Machine-learning estimates, not calculations

| Formula | Functional | Remark | Result |
|---|---|---|---|
| tetragonal NbIr(100) grown on cubic MgPd(111) | ML-r2SCAN+rVV10 | - | work per unit area to separate the interface into two free surfaces 3.84 J/m2 |
| tetragonal Mo<sub>3</sub>B<sub>2</sub>(201) grown on tetragonal FePd(001) | ML-r2SCAN+rVV10 | - | work per unit area to separate the interface into two free surfaces 5.28 J/m2 |
| tetragonal In(101) grown on orthorhombic ZnSb(001) | ML-r2SCAN+rVV10 | this method failed a lab check: work of separation | work per unit area to separate the interface into two free surfaces 0.72 J/m2 |
| P63/mmc Be(10-11) on Pm-3m YbIn(110) | ML-r2SCAN+rVV10 | - | work per unit area to separate the interface into two free surfaces 2.23 J/m2 |
| hexagonal Ti<sub>2</sub>AlN(10-10) grown on rhombohedral CuInO<sub>2</sub>(01-12) | ML-r2SCAN+rVV10 | this method failed a lab check: work of separation | work per unit area to separate the interface into two free surfaces 1.39 J/m2 |
| cubic Ir(110) grown on orthorhombic Pt<sub>3</sub>Ge<sub>2</sub>(100) | ML-r2SCAN+rVV10 | - | work per unit area to separate the interface into two free surfaces 4.25 J/m2 |
| monoclinic Hf<sub>2</sub>Te(001) grown on hexagonal Sm(0001) | ML-r2SCAN+rVV10 | - | work per unit area to separate the interface into two free surfaces 1.81 J/m2 |
| tetragonal Nb<sub>5</sub>Si<sub>3</sub>(101) grown on cubic CuAu<sub>3</sub>(111) | ML-r2SCAN+rVV10 | - | work per unit area to separate the interface into two free surfaces 3.07 J/m2 |
| orthorhombic YBO<sub>3</sub>(100) grown on monoclinic HfS<sub>3</sub>(001) | ML-r2SCAN+rVV10 | - | work per unit area to separate the interface into two free surfaces 0.46 J/m2 |
| cubic Na(100) grown on hexagonal BaAg<sub>5</sub>(0001) | ML-r2SCAN+rVV10 | - | work per unit area to separate the interface into two free surfaces 1.14 J/m2 |
| orthorhombic HfGe<sub>2</sub>(010) grown on tetragonal BaSe<sub>3</sub>(100) | ML-r2SCAN+rVV10 | this method failed a lab check: work of separation | work per unit area to separate the interface into two free surfaces 1.98 J/m2 |
| hexagonal PtSn(10-10) grown on hexagonal MoTe<sub>2</sub>(0001) | ML-r2SCAN+rVV10 | this method failed a lab check: work of separation | work per unit area to separate the interface into two free surfaces 0.48 J/m2 |
| cubic SrO(100) grown on cubic NaBr(100) | ML-r2SCAN+rVV10 | - | work per unit area to separate the interface into two free surfaces 0.37 J/m2 |
| Rh(001) on Na2O(110) (antifluorite structure) | ML-r2SCAN+rVV10 | this method failed a lab check: a work of adhesion's change between two substrates | reversible work per unit area to separate the interface into two free surfaces 1.61 J/m2 |
| cubic TiIr<sub>3</sub>(111) grown on TaN(11-20) (P-62m) | ML-r2SCAN+rVV10 | - | work per unit area to separate the interface into two free surfaces 3.11 J/m2 |
| tetragonal MnIr(110) grown on orthorhombic HfSi(001) | ML-r2SCAN+rVV10 | - | work per unit area to separate the interface into two free surfaces 4.34 J/m2 |
| cubic Ge(111) grown on 4H SiC(0001)A | ML-r2SCAN+rVV10 | - | work per unit area to separate the interface into two free surfaces 2.99 J/m2 |
| tetragonal FePd(001) grown on orthorhombic Sr<sub>2</sub>Ta<sub>2</sub>O<sub>7</sub>(010) | ML-r2SCAN+rVV10 | this method failed a lab check: work of separation | work per unit area to separate the interface into two free surfaces 1.4 J/m2 |
| cubic TaC(100) grown on orthorhombic Ba<sub>2</sub>ZnSb<sub>2</sub>(010) | ML-r2SCAN+rVV10 | this method failed a lab check: work of separation | work per unit area to separate the interface into two free surfaces 0.88 J/m2 |
| cubic BaNbO<sub>3</sub>(110) grown on rhombohedral NaInSe<sub>2</sub>(11-20) | ML-r2SCAN+rVV10 | this method failed a lab check: work of separation | work per unit area to separate the interface into two free surfaces 1.56 J/m2 |
| Fm-3m LaH2(110) on Fm-3m Mg2Si(111) | ML-r2SCAN+rVV10 | this method failed a lab check: work of separation | work per unit area to separate the interface into two free surfaces 1.22 J/m2 |
| Re(0001) coating on La<sub>2</sub>SiO<sub>5</sub>(100) (X1 oxyorthosilicate type) | ML-r2SCAN+rVV10 | this method failed a lab check: a work of adhesion's change between two substrates | reversible work per unit area to separate the interface into two free surfaces 1.3 J/m2 |
| cubic Al(111) grown on orthorhombic YCuS<sub>2</sub>(100) | ML-r2SCAN+rVV10 | this method failed a lab check: work of separation | work per unit area to separate the interface into two free surfaces 0.58 J/m2 |
| orthorhombic Ag<sub>3</sub>Sn(100) grown on cubic ZrO<sub>2</sub>(111) | ML-r2SCAN+rVV10 | this method failed a lab check: work of separation | work per unit area to separate the interface into two free surfaces 0.6 J/m2 |